{"formula": "InAs0.9375Sb0.0625/InSb on AlSb(001)", "xc": "ML-HSE06 + SOC", "remark": "this method failed a lab check", "electron barrier from InAs0.9375Sb0.0625 into InSb [eV]": 0.76}